Estimates, from a fitted model

Columns: ML-estimated linear thermal expansion coefficient [ppm/°C]; ML-estimated Debye temperature [K]
sodium titanium nickel oxide Na$_{0.94}$Ti$_{0.53}$Ni$_{0.47}$O$_2$ is 12.4 551
GaP$_{0.2}$Sb$_{0.8}$ is 6.6 291
barium copper sulfide BaCuS$_2$ is 15.8 267
neodymium tungsten oxide NdWO$_3$ is 7.7 399
manganese fluoride MnF is 14.7 371
Ti$_2$InC$_{0.65}$N$_{0.35}$ is 9.4 494
CaBa(HfO$_3$)$_2$ is 7.4 486
PrDyO3 is 9.3 397
hafnium cobalt gold fluoride Hf$_3$Co$_3$Au$_2$F$_{24}$ is 17.4 228
gallium iron oxide Ga$_{1.31}$Fe$_{0.69}$O$_3$ is 8.7 586
GdFeSe3 is 14.1 226
Co$_2$Ga intermetallic is 14.1 394
PrInSi$_2$O$_7$ is 5.6 476
PdPbS2O9 is 14.8 259